Within ML-r²SCAN+rVV10 shifted to the HSE06 gap, BaSr2Al2As4 (C2/m, No. 12) is found to have a predicted onset energy in excess of the band gap Eg of 0.492 eV.
ZnF3O9 (Pccn, No. 56) was studied in ML-r²SCAN+U shifted to the HSE06 gap, where its predicted onset energy in excess of the band gap Eg equals 0.032 eV.
Ba2CdCoO2Te2 (P3m1) was studied in ML-r²SCAN+rVV10 shifted to the HSE06 gap, where its predicted onset energy in excess of the band gap Eg equals 0.140 eV.
Within ML-r²SCAN+rVV10 shifted to the HSE06 gap, CsInO2 (R-3m, No. 166) is found to have a predicted onset energy in excess of the band gap Eg of 0.356 eV.
Within ML-r²SCAN+rVV10 shifted to the HSE06 gap, C3H10N10O2 (P-1, No. 2) is found to have a predicted onset energy in excess of the band gap Eg of 0.061 eV.
Within ML-r²SCAN shifted to the HSE06 gap, KNaHfO3 (Cmcm) is found to have a predicted onset energy in excess of the band gap Eg of 0.431 eV.
ScSO4 (Pc) was studied in ML-r²SCAN shifted to the HSE06 gap, where its predicted onset energy in excess of the band gap Eg equals 0.079 eV.
Within ML-r²SCAN+rVV10 shifted to the HSE06 gap, ordered Ba2PBr0.5I0.5 (P2/m, No. 10) is found to have a predicted onset energy in excess of the band gap Eg of 0.060 eV.
LiSb5O8 (P-1, No. 2) was studied in ML-r²SCAN shifted to the HSE06 gap, where its predicted onset energy in excess of the band gap Eg equals 0.146 eV.
Within ML-r²SCAN+rVV10 shifted to the HSE06 gap, Si12H14BiCl5N2 (P21, No. 4) is found to have a predicted onset energy in excess of the band gap Eg of 0.087 eV.
Sc2Ti5Co5O20 (P1, No. 1) was studied in ML-r²SCAN+U shifted to the HSE06 gap, where its predicted onset energy in excess of the band gap Eg equals 0.121 eV.
C15H13NbO (Cc, No. 9) was studied in ML-r²SCAN+rVV10 shifted to the HSE06 gap, where its predicted onset energy in excess of the band gap Eg equals 0.037 eV.